Compound, Symmetry, Method, Hole eff. mass [mₑ]
Ag₄P₁₂Zn, "P2₁, #4", ML-r2SCAN+rVV10, 0.8